ML estimates for possibly hypothetical materials (not first-principles results):

[ML-RPBE] tetragonal AuRuTa2 (P4/mmm, no. 123), (1 1 0) facet: adsorption energy of CO by RPBE = -1.96 eV